Ag<sub>3</sub>Cu<sub>2</sub>Hg<sub>7</sub> (Fmmm, orthorhombic) by ML-r2SCAN → lowest plasma frequency 6.23 eV
Au2Ga (Cmc21) by ML-r2SCAN → lowest plasma frequency 4.29 eV
Au<sub>2</sub>Ba<sub>3</sub>Ge<sub>2</sub> (Immm, orthorhombic) by ML-r2SCAN → lowest plasma frequency 1.24 eV
La<sub>5</sub>Si<sub>2</sub>Sb (I4/mcm, tetragonal) by ML-r2SCAN → lowest plasma frequency 1.60 eV
Dy<sub>2</sub>LiSi<sub>2</sub> (Amm2, orthorhombic) by ML-r2SCAN → lowest plasma frequency 2.01 eV
CuRhMn (P4/nmm, tetragonal) by ML-r2SCAN → lowest plasma frequency 3.06 eV
Y2ZnHf (P4/mmm) by ML-r2SCAN → lowest plasma frequency 2.05 eV
Pt<sub>7</sub>ZnSe<sub>2</sub> (I4/mmm, tetragonal) by ML-r2SCAN → lowest plasma frequency 3.28 eV